Surrogate-model predictions

According to ML-predicted HSE06, W on the Hf site beside substitutional O on the Hf sublattice in monoclinic HfO2 (remark: shallow levels aren't counted) has a 0/-1 transition level relative to the CBM (downward) of 2.42 eV.
According to ML-predicted HSE06, migration of interstitial B in WSe2 (P63/mmc) (bulk 2H, charge +3) has a rate-limiting migration barrier of 1.09 eV.
At the estimated HSE06 level, the nearest-neighbour pair of one Fe atom in place of a host Hf atom and In occupying one Si site in hafnon, HfSiO4 shows a E_B (neutral) of 0.93 eV.
At the ML-predicted HSE06 level, the Ge_Si-Zn_C complex in 4H-SiC (P63mc) shows a binding energy (positive if they attract) (Ge_Si(0) + Zn_C(-2) → Ge_Si–Zn_C(-2)) of -0.05 eV.
According to estimated HSE06, Si at an O site beside a Li atom occupying a Ga site in β-Ga2O3 (remark: shallow levels aren't counted) has a ε(+2/0) − E_V of 3.22 eV.
At the ML-estimated HSE06 level, K at an interstitial site and Be substituting for Ga side by side in wurtzite GaN (P63mc) shows a charge-neutral pair binding energy of 3.69 eV.
At the ML-HSE06 level, the first-neighbour pair formed by one In atom in place of a host Al atom and substitutional F on the O site in α-Al2O3 (R-3c) shows a binding energy at E_F = the valence band's top of -0.07 eV.
According to ML-predicted HSE06, the first-neighbour pair formed by Si substituting for Al and one In atom in place of a host Al atom in 2H-AlN has a charge-conserving binding energy for In_Al(0) + Si_Al(-1) → In_Al–Si_Al(-1) of 0.47 eV.
At the ML-predicted HSE06 level, P replacing an O atom beside Mg replacing a Hf atom in HfZrO4 (Pc) (an ordered alloy) shows a binding energy for all-neutral constituents of 4.68 eV.
At the ML-estimated HSE06 level, the La_Zn-C_i pair in zinc-blende ZnSe (F-43m) (remark: shallow levels aren't counted) shows a distance of the 0/-1 level below the conduction band of 0.04 eV.
At the ML-estimated HSE06 level, interstitial B atoms [+1] in ZrO2 (tetragonal) shows a migration energy of 1.42 eV.
At the ML-predicted HSE06 level, a Mg atom occupying a C site next to a Co interstitial in diamond shows a charge-conserving binding energy for Mg_C(-1) + Co_i(+1) → Mg_C–Co_i(0) of 3.24 eV.
According to surrogate HSE06, the Cl_As-F_i complex in zinc-blende GaAs has a binding energy (positive if they attract) (Cl_As(+2) + F_i(-1) → Cl_As–F_i(+1)) of 1.15 eV.
According to ML-predicted HSE06, a nearest-neighbor pair of interstitial Ni and a vacant B site in hexagonal BN has a neutral binding energy of 5.71 eV.
At the estimated HSE06 level, one As atom in place of a host Si atom next to a single O atom replacing Si in c-Si (remark: shallow levels aren't counted) shows a E(0/-1) − E_VBM of 1 eV.
At the ML-predicted HSE06 level, a complex of antimony at a zinc site and tantalum substituting for gallium in InGaZnO4 (P2/m) (an ordered alloy) (remark: shallow levels aren't counted) shows a transition level for +5/+3 relative to the VBM of 1.54 eV.
According to ML-estimated r2SCAN, C(i) [+2] in AlAs (F-43m) (zinc-blende) has a migration enthalpy of 0.92 eV.
According to ML-HSE06, a complex of a C atom occupying a Si site and interstitial Si in α-quartz SiO2 (remark: shallow levels aren't counted) has a ε(-1/-2) measured down from the conduction band edge of 0.68 eV.
According to surrogate HSE06, Mg in place of one B atom next to Sc in place of one B atom in cubic BAs (F-43m) (remark: shallow levels aren't counted) has a transition level above valence band (0/-1) of 0.22 eV.
According to estimated HSE06, one Na atom in an interstitial position immediately neighbouring a single Mo atom replacing Ti in anatase TiO2 has a binding energy (positive if they attract) (between neutral defects) of 0.02 eV.
At the ML-predicted HSE06 level, interstitial Cl beside Ga substituting for Ge in germanium shows a binding energy (positive if they attract) (Ga_Ge(-1) + Cl_i(+1) → Ga_Ge–Cl_i(0)) of 0.68 eV.
According to surrogate HSE06, a Be_In substitution next to substitutional Ge on the In sublattice in bixbyite In2O3 has a fixed-charge binding energy (q = 0) of 0.44 eV.
According to estimated HSE06, the first-neighbour pair formed by N substituting for O and S substituting for O in rock-salt MgO has a binding energy for E_F pinned at the conduction band's bottom of 0.02 eV.
According to ML-estimated HSE06, Te on the O sublattice as a nearest neighbour of P on the La sublattice in hexagonal La2O3 (remark: shallow levels aren't counted) has a ε(-3/-4) measured down from the conduction band edge of 0.09 eV.
According to estimated HSE06, Si in place of one Sb atom beside O in place of one Sb atom in zinc-blende GaSb (F-43m) has a neutral binding energy of 0.64 eV.
According to surrogate HSE06, a nearest-neighbor pair of gallium replacing a germanium atom and beryllium substituting for germanium in zinc-blende SiGe (an ordered alloy) has a binding energy (positive if they attract) (Be_Ge(-2) + Ga_Ge(-1) + h⁺ → Be_Ge–Ga_Ge(-2)) of -0.22 eV.
At the ML-predicted HSE06 level, one Cu atom in place of a host La atom and W substituting for Al side by side in rhombohedral LaAlO3 (R-3c) shows a defect-pair binding energy for Cu_La(-2) + W_Al(0) → Cu_La–W_Al(-2) of 0.51 eV.
At the ML-predicted r2SCAN level, the C_Cu–V_Cu complex in Cu (fcc) shows a hopping barrier for long-range diffusion of 1 eV.
At the surrogate HSE06 level, interstitial Ta atoms in charge state +3 in β-Si3N4 shows a migration barrier of 1.02 eV.
At the estimated HSE06 level, a pair made of Se substituting for O and interstitial vanadium in cubic Sc2O3 (#206) (remark: shallow levels aren't counted) shows an ε(+/0) − Ev of 4.6 eV.